Surrogate-model predictions

Within estimated HSE06, the P(O)-V(O) associate in monoclinic hafnium(IV) oxide (space group #14) is found to have an association energy ((P(O)–V(O))^0 from P(O)^- + V(O)^+, positive if bound) of 1 eV. Within ML-HSE06, hafnium diffusing interstitially in 3C-carborundum (q = +2) is found to have a migration barrier of 1.86 eV.